Learned estimates of DFT results:

* TiAl(101) on W2B(101) (CuAl2 structure): ML-r2SCAN+rVV10 (remark: this method failed a lab check) ideal work of separation (W_sep) 4.6 J m-2
* Mo(110) on top of molybdenum disilicide-type MoSi2(110): ML-r2SCAN+rVV10 (remark: this method failed a lab check) ideal work of separation (W_sep) 4.9 J m-2
* Cd(0001) on top of BaO-terminated cubic perovskite-type BaSnO3(001): ML-r2SCAN+rVV10 (remark: this method failed a lab check) ideal work of separation (W_sep) 0.6 J m-2
* In(101) on PdCoO2(01−12) (delafossite structure): ML-r2SCAN+rVV10 (remark: this method failed a lab check) ideal work of separation (W_sep) 1.6 J m-2
* Fe(110) on top of FeB-type TiSi(210): ML-r2SCAN+rVV10 (remark: this method failed a lab check) ideal work of separation (W_sep) 3.8 J m-2
* Bi(0001) on top of Hf-terminated orthorhombic perovskite-type SrHfO3(010): ML-r2SCAN+rVV10 (remark: this method failed a lab check) ideal work of separation (W_sep) 0.4 J m-2
* Mo(110) on top of O-terminated delafossite-type PtCoO2(0001): ML-r2SCAN+rVV10 (remark: this method failed a lab check) ideal work of separation (W_sep) 4.5 J m-2
* Pb(001) on top of rock salt-type NaCl(001): ML-r2SCAN+rVV10 (remark: this method failed a lab check) ideal work of separation (W_sep) 0.2 J m-2
* In(101) on top of TaN-terminated ε-Fe2N-type Ta2N(−12−11): ML-r2SCAN+rVV10 (remark: this method failed a lab check) ideal work of separation (W_sep) 2.3 J m-2
* Cd(0001) on Sr-ended SrVO3(001) (cubic perovskite structure): ML-r2SCAN+rVV10 (remark: this method failed a lab check) ideal work of separation (W_sep) 0.7 J m-2
* TiN(001) on top of B-terminated CuAl2-type Mo2B(001): ML-r2SCAN+rVV10 (remark: this method failed a lab check) ideal work of separation (W_sep) 2.3 J m-2
* Al(001) on top of ZrO2(110) (polar orthorhombic hafnia type): ML-r2SCAN+rVV10 (remark: this method failed a lab check) ideal work of separation (W_sep) 1.4 J m-2
* Nb(110) on top of fluorite-type SrF2(111): ML-r2SCAN+rVV10 (remark: this method failed a lab check) ideal work of separation (W_sep) 0.6 J m-2
* Y(0001) on top of Sr-terminated orthorhombic perovskite-type SrHfO3(101): ML-r2SCAN+rVV10 (remark: this method failed a lab check) ideal work of separation (W_sep) 1.4 J m-2
* K(110) on top of fluorite-type ThO2(110): ML-r2SCAN+rVV10 (remark: this method failed a lab check) ideal work of separation (W_sep) 0.6 J m-2
* TiN(001) on top of Al2O3(100) (β-gallia type): ML-r2SCAN+rVV10 (remark: this method failed a lab check) ideal work of separation (W_sep) 0.5 J m-2